Estimates for ideal, clean interfaces

[ML-r2SCAN+rVV10] hexagonal Y5Si3(0001)/rhombohedral GaF3(0001) junction (remark: this method failed a lab check: work of separation): ideal work of separation (W_sep) = 3.5 J/m^2
[ML-r2SCAN+rVV10] orthorhombic Ca2Ge(100)/tetragonal YPO4(110) junction: ideal work of separation (W_sep) = 0.7 J/m^2
[ML-r2SCAN+rVV10] P-3m1 SrMg2Sb2(10-11) on F-43m GaN(100): ideal work of separation (W_sep) = 2.4 J/m^2
[ML-r2SCAN+rVV10] monoclinic SrBiO3(010)/cubic CdS(110) junction: ideal work of separation (W_sep) = 1.1 J/m^2